Surrogate-model predictions for known or invented materials (not calculations).

At the ML-PBEsol+U level, BaSr3TeO14 [R-3] (remark: without LO-TO splitting) shows a highest-frequency Γ mode without LO–TO splitting of 893 cm^-1. According to ML-r²SCANh, Tl$_{7}$BiO$_{6}$ [R3] (remark: without LO-TO splitting) has a highest-frequency Γ mode without LO–TO splitting of 513 cm^-1. At the ML-r²SCAN+rVV10 level, LuAl [Fm-3m] (remark: without LO-TO splitting) shows a highest-frequency Γ mode without LO–TO splitting of 233 cm^-1. According to ML-r2SCAN meta-GGA, SrAs$_{2}$O$_{4}$ [P2$_{1}$/c] (remark: without LO-TO splitting) has a highest-frequency Γ mode without LO–TO splitting of 829 cm^-1. According to ML-r²SCAN+rVV10, Sr3CdTe2S2 [P-3m1] (remark: without LO-TO splitting) has a highest-frequency Γ mode without LO–TO splitting of 257 cm^-1. According to ML-r²SCAN+rVV10, TlI$_{7}$ [P-1] (remark: without LO-TO splitting) has a highest-frequency Γ mode without LO–TO splitting of 156 cm^-1. At the ML-r2SCAN meta-GGA level, InGd$_{2}$AlO$_{6}$ [C2/c] (remark: without LO-TO splitting) shows a highest-frequency Γ mode without LO–TO splitting of 706 cm^-1. According to ML-r²SCAN+U, U$_{7}$CuReN$_{7}$O$_{46}$ [P4] (remark: without LO-TO splitting) has a highest-frequency Γ mode without LO–TO splitting of 1486 cm^-1. At the ML-r2SCAN meta-GGA level, Eu$_{2}$Hf$_{4}$InO$_{10}$ [P2$_{1}$/c] (remark: without LO-TO splitting) shows a highest-frequency Γ mode without LO–TO splitting of 744 cm^-1. According to ML-r2SCAN meta-GGA, Co$_{3}$Pt [I4/mmm] (remark: without LO-TO splitting) has a highest-frequency Γ mode without LO–TO splitting of 253 cm^-1. At the ML-r2SCAN meta-GGA level, ScIn$_{2}$N$_{3}$ [P-3m1] (remark: without LO-TO splitting) shows a highest-frequency Γ mode without LO–TO splitting of 589 cm^-1. At the ML-r2SCAN meta-GGA level, Rb3Ca5CdSeF13 [P21/m] (remark: without LO-TO splitting) shows a highest-frequency Γ mode without LO–TO splitting of 446 cm^-1. At the ML-r2SCAN meta-GGA level, SrPd4Sn6 [I-42m] (remark: without LO-TO splitting) shows a highest-frequency Γ mode without LO–TO splitting of 187 cm^-1. At the ML-r²SCAN+rVV10 level, CsSrSe$_{3}$ [P-1] (remark: without LO-TO splitting) shows a highest-frequency Γ mode without LO–TO splitting of 249 cm^-1. At the ML-r²SCAN0 level, Ba4PbF10 [I4/mmm] (remark: without LO-TO splitting) shows a highest-frequency Γ mode without LO–TO splitting of 323 cm^-1. According to ML-r2SCAN meta-GGA, V$_{4}$SiPtO$_{12}$ [I-4] (remark: without LO-TO splitting) has a highest-frequency Γ mode without LO–TO splitting of 981 cm^-1. According to ML-r2SCAN meta-GGA, LiAl$_{4}$O$_{6}$F [C2] (remark: without LO-TO splitting) has a highest-frequency Γ mode without LO–TO splitting of 845 cm^-1. At the ML-r2SCAN meta-GGA level, KInRh4O8 [Pbcn] (remark: without LO-TO splitting) shows a highest-frequency Γ mode without LO–TO splitting of 651 cm^-1. According to ML-r2SCAN meta-GGA, LaCu$_{6}$Si$_{6}$ [R32] (remark: without LO-TO splitting) has a highest-frequency Γ mode without LO–TO splitting of 409 cm^-1. According to ML-r2SCAN meta-GGA, Ba$_{2}$Sn$_{3}$MoWO$_{14}$ [P-1] (remark: without LO-TO splitting) has a highest-frequency Γ mode without LO–TO splitting of 845 cm^-1. According to ML-r2SCAN meta-GGA, Cs$_{8}$Ag$_{16}$O$_{21}$ [Cm] (remark: without LO-TO splitting) has a highest-frequency Γ mode without LO–TO splitting of 656 cm^-1. At the ML-r²SCAN+rVV10 level, C6H13FO5 [P21] (remark: without LO-TO splitting) shows a highest-frequency Γ mode without LO–TO splitting of 3317 cm^-1. According to ML-r2SCAN meta-GGA, AlBS$_{3}$ [P321] (remark: without LO-TO splitting) has a highest-frequency Γ mode without LO–TO splitting of 854 cm^-1. At the ML-r²SCAN+rVV10 level, NaCd2InTe4 [P23] (remark: without LO-TO splitting) shows a highest-frequency Γ mode without LO–TO splitting of 192 cm^-1.